Machine-learning estimates, not calculations

We ran ML-predicted DFT-HSE06 on the Mo-La pair (Mo_Ga–La_Ga) in beta-Ga2O3 and found that its pair binding energy for EF at the CBM (positive = bound) is 0.09 eV.
We ran surrogate DFT-HSE06 on the O-Al pair (O_i–Al_Hf) in monoclinic HfO2 and found that its pair binding energy for Al_Hf^- + O_i^2+ ⇌ (Al_Hf–O_i)^+ (positive = bound) is 1.69 eV.
When interstitial C next to interstitial Na in 4H-SiC [P63mc] is calculated with ML-predicted DFT-HSE06, the pair binding energy for neutral pair from neutral constituents (positive = bound) is 1.99 eV.
When the C-vacancy pair (C_i–V_N) in wurtzite GaN [No. 186] is calculated with ML-estimated DFT-HSE06, the pair binding energy for neutral pair from neutral constituents (positive = bound) is 2.8 eV.
We ran ML-DFT-HSE06 on interstitial N next to interstitial O in HfZrO4 [Pc] (an ordered alloy) and found that its pair binding energy for EF at the CBM (positive = bound) is 0.3 eV.
We ran ML-estimated DFT-HSE06 on the O-F pair (O_i–F_P) in zinc-blende InP [No. 216] and found that its pair binding energy for neutral pair from neutral constituents (positive = bound) is 0.9 eV.
When the Ni-B pair (Ni_i–B_Zr) in monoclinic ZrO2 [No. 14] is calculated with surrogate DFT-HSE06, the pair binding energy for B_Zr^2- + Ni_i^- ⇌ (B_Zr–Ni_i)^3- (positive = bound) is 1.73 eV.